Si0.45Sr0.32Mg0.23Ox glass
functional: ML-r²SCAN
remark: a learned potential made the glass
estimated electronic gap counting tail states: 4.3 eV

Ge–Si–Te–Se glass (27 at.% Ge, 19 at.% Si, 23 at.% Te and 31 at.% Se)
functional: ML-HSE06
remark: a learned potential made the glass
estimated gap without tail states: 1.8 eV

As–Se–S glass (10 at.% As, 66 at.% Se and 24 at.% S)
functional: ML-HSE06
remark: a learned potential made the glass
estimated gap without tail states: 2.4 eV

amorphous Si90Sc10 oxide
functional: ML-r²SCAN
remark: a learned potential made the glass
estimated electronic gap counting tail states: 4.8 eV

amorphous Ge33Ga21S46
functional: ML-r2SCAN+D3
remark: a learned potential made the glass
estimated gap without tail states: 1.7 eV

amorphous Si22Sb40Ga9Te13S16
functional: ML-r2SCAN+D3
remark: a learned potential made the glass
estimated gap without tail states: 1.2 eV

Ge–Si–Sb–Te–Se glass (11 at.% Ge, 14 at.% Si, 19 at.% Sb, 19 at.% Te and 37 at.% Se)
functional: ML-r2SCAN+D3
remark: a learned potential made the glass
estimated gap without tail states: 1.4 eV

Al0.53Sc0.16Y0.16Si0.15Ox glass
functional: ML-HSE06
remark: a learned potential made the glass
estimated electronic gap counting tail states: 5.5 eV

Si0.53Mg0.28Al0.15Ti0.04Ox glass
functional: ML-HSE06
remark: a learned potential made the glass
estimated electronic gap counting tail states: 4.8 eV

Ti0.46Si0.41Y0.09Al0.04Ox glass
functional: ML-r²SCAN
remark: a learned potential made the glass
estimated electronic gap counting tail states: 3.1 eV

Ge–As–Te glass (9 at.% Ge, 16 at.% As and 75 at.% Te)
functional: ML-r2SCAN+D3
remark: a learned potential made the glass
estimated gap without tail states: 0.9 eV

GeTiOx glass (Ge:Ti = 74:26)
functional: ML-HSE06
remark: a learned potential made the glass
estimated electronic gap counting tail states: 4.7 eV

arsenic-tellurium-sulfur glass (30 at.% As, 60 at.% Te and 10 at.% S)
functional: ML-r2SCAN+D3
remark: a learned potential made the glass
estimated gap without tail states: 1.0 eV

Ga–Sb–Se glass (7 at.% Ga, 6 at.% Sb and 87 at.% Se)
functional: ML-r2SCAN+D3
remark: a learned potential made the glass
estimated gap without tail states: 1.3 eV

amorphous As24Ge25Ga40Se11
functional: ML-HSE06
remark: a learned potential made the glass
estimated gap without tail states: 1.8 eV

La-Si-O-N glass (cation ratio La:Si = 61:39, N/(N+O) = 0.32)
functional: ML-HSE06
remark: a learned potential made the glass
estimated electronic gap counting tail states: 3.9 eV

Si0.42Sc0.37Ta0.21Ox glass
functional: ML-HSE06
remark: a learned potential made the glass
estimated electronic gap counting tail states: 5.2 eV

Si-Ta-O-N glass (cation ratio Si:Ta = 70:30, N/(N+O) = 0.28)
functional: ML-HSE06
remark: a learned potential made the glass
estimated electronic gap counting tail states: 3.4 eV

Ge–Sb–S glass (44 at.% Ge, 7 at.% Sb and 49 at.% S)
functional: ML-HSE06
remark: a learned potential made the glass
estimated gap without tail states: 2.0 eV

Si-Y-O-N glass (cation ratio Si:Y = 80:20, N/(N+O) = 0.19)
functional: ML-HSE06
remark: a learned potential made the glass
estimated electronic gap counting tail states: 4.8 eV

amorphous As13Si10S64Sb13
functional: ML-r2SCAN+D3
remark: a learned potential made the glass
estimated gap without tail states: 2.0 eV

Si–As–S glass (15 at.% Si, 27 at.% As and 58 at.% S)
functional: ML-r2SCAN+D3
remark: a learned potential made the glass
estimated gap without tail states: 2.4 eV

SiLaMgOx glass (Si:La:Mg = 83:13:4)
functional: ML-r²SCAN
remark: a learned potential made the glass
estimated electronic gap counting tail states: 4.5 eV

Al0.67Si0.21Ta0.12Ox glass
functional: ML-r²SCAN
remark: a learned potential made the glass
estimated electronic gap counting tail states: 4.0 eV